Estimates, from a fitted model

For each compound: ML-estimated thermal conductivity [W/(cm K)]; ML-estimated formation enthalpy [eV/atom]; ML-estimated mean atomic volume [Å³ per atom]; ML-estimated shear modulus [GPa]
AsCoTi | 0.101 -0.81 13.64 90
GeSTe | 0.0215 -0.26 28.3 12
LuI2.82Br0.18 | 0.0085 -1.54 41.1 8
TeBr4 | 0.0054 -0.39 35.4 5.6
P2Te3 | 0.0165 0.04 27.5 17
GdTlSn3S5 | 0.0060 -0.91 25.1 22
Ba4GdB3Se10 | 0.0072 -1.47 27.8 16
Ca3Cu2(IN2)2 | 0.0281 -0.76 19.11 28